A fitted model's guesses (not calculations):

Ge5PtTe8 [F-43m] by ML-DFT-r2SCAN => K_0 45.9 GPa
K0.5Na0.5SbO3/KNbO3 on KNbTe3(001) by an ML model of a dielectric-dependent hybrid+SOC (remark: this method failed a lab check) => conduction-band offset (KNbO3 minus K0.5Na0.5SbO3) 1.20 eV
C2DyYb [Amm2, No. 38], Yb–Dy exchange defect, charge: 0 by ML-DFT-r2SCAN => site-exchange energy for two neighboring atoms 0.20 eV
CrTc9As19Te [Pm] by ML-r2SCAN+rVV10 => elastic shear modulus 99 GPa
amorphous Ta0.45Si0.35La0.2O1.342N0.522 by ML-DFT-r2SCAN (remark: a learned potential made the glass) => per-atom formation energy -2.52 eV per atom
Se dissolved in Ti at 700 K by ML-DFT-r2SCAN => grain boundary segregation free energy -0.58 eV
O12Sc6W [R-3, No. 148] by ML-DFT-r2SCAN => direction-averaged coefficient of linear thermal expansion (CLTE) at room temperature 7.2 ppm/K
SSe9TeZn8 [P4/m, No. 83], sulfur monovacancy by ML-r2SCAN+rVV10 with HSE06 band edges (remark: further charges may be stable) => (0/-1) CTL above the VBM 1.37 eV
CuKNa4O2S [P4/mmm, No. 123] by ML-DFT-r2SCAN => m_h 7.3 m0
SeTaTe5V2 [Cm, No. 8] by ML-r2SCAN+rVV10 => elastic shear modulus 21.3 GPa
SiSnTi [P-42m, No. 111] by ML-DFT-r2SCAN => resistivity ρ at 300 K 20.6 μΩ cm
PtRhTa2 [Cmmm, No. 65], neutral tantalum monovacancy, Ta-rich conditions by ML-r2SCAN+rVV10 => formation energy E_f 2.75 eV
C4Fe13Ge4 [Cmmm, No. 65] by ML-DFT-r2SCAN => K_0 156 GPa
C20H26CuN4O8 [P-1, No. 2] by ML-r2SCAN+rVV10 => electron effective mass 22.2 m0
amorphous Si51Na49 oxide by ML-DFT-r2SCAN (remark: a learned potential made the glass) => static relative permittivity ε_r 5.93
P42/m PdS(110) on Pm-3m YbPd(111) by ML-r2SCAN+rVV10 (remark: this method failed a lab check) => work of separation 2.52 J/m2
Y3Al5In2Se10S5 [Pnma], carriers: holes by ML-HSE06 with spin-orbit coupling where it matters, averaged at 300 K => average effective mass of holes with the HSE06 hybrid functional 2.04 m0
AlIn2P3 [P3m1, No. 156], phosphorus monovacancy by ML-r2SCAN+rVV10 with HSE06 band edges (remark: further charges may be stable) => (0/-1) CTL above the VBM 1.13 eV
β-(Al0.75Ga0.25)2O3/β-AlGaO3 interface, pseudomorphic on β-Ga2O3(010) by an ML model of a dielectric-dependent hybrid+SOC (remark: this method failed a lab check) => conduction-band offset (β-AlGaO3 minus β-Al1.5Ga0.5O3) -0.38 eV
LaS6Y3 [P21/m, No. 11] by ML-DFT-r2SCAN (remark: without LO-TO splitting) => maximum zone-center phonon frequency (no LO-TO splitting) 342 cm^-1
C2/c GdNbO4(110)/P212121 BaSiO3(001) heterojunction by ML-r2SCAN+rVV10 with HSE06 band edges (remark: 4f levels left out) => valence-band offset (GdNbO4 minus BaSiO3) 0.62 eV
HfRh2 [P63/mmc, No. 194], (10-11) surface by ML-DFT-r2SCAN => γ_surf 2.25 J/m2
P63/mmc Zr(0001) on P42/mnm SnO2(110) by ML-r2SCAN+rVV10 (remark: this method failed a lab check) => work of separation 4.62 J/m2
Ta2Co in contact with AlSb(001) by ML-r2SCAN with HSE06 band edges (remark: this method failed a lab check) => n-type Schottky barrier 1.07 eV
NaLiUO4 [P21/m], interstitial Li by ML-DD-RSH-CAM (remark: further charges may be stable) => (+1/0) CTL above the VBM 3.81 eV
amorphous SiO2/HfO2 gate stack with 3.6×10¹⁴ cations/cm² in its 50% Al–50% Y oxide dipole layer by ML-DFT-r2SCAN (remark: a learned potential made the glass; this method failed a lab check; the HfO2 is largely crystalline) => threshold voltage shift ΔV_th -0.171 V
amorphous 66.3ZnO·20.3HfO2·7In2O3·6.4GeO2 by ML-r2SCAN+rVV10 (remark: a learned potential made the glass) => elastic modulus (E) 103 GPa
crystalline Ta3Nb on amorphous HfO2 by ML-DFT-r2SCAN (remark: a learned potential made the glass) => work of separation W_sep without relaxation 3.24 J/m2
Lu3Si5 on AlGaN2(10-10) by ML-DFT-r2SCAN => interface energy E_int 0.18 J/m2
amorphous 53.1In2O3·23.9Ga2O3·23SnO2 by ML-r2SCAN+rVV10 (remark: a learned potential made the glass) => elastic modulus (E) 113 GPa
ZrB2 in contact with InAs(110) by ML-r2SCAN with HSE06 band edges (remark: this method failed a lab check) => n-type Schottky barrier -0.45 eV
V3Rh in contact with SiGe(110) by ML-r2SCAN with HSE06 band edges (remark: this method failed a lab check) => n-type Schottky barrier 0.70 eV